Within ML-r²SCAN, CaTiIr (space group P4/nmm) is found to have a minimum plasma frequency of 2.0 eV.

Within ML-r²SCAN with HSE06 band edges, v<sub>O</sub> in RbYMo<sub>2</sub>O<sub>8</sub> (space group P-3m1) (remark: further charges may be stable) is found to have a (0/-) charge transition level below the CBM of 0.2 eV.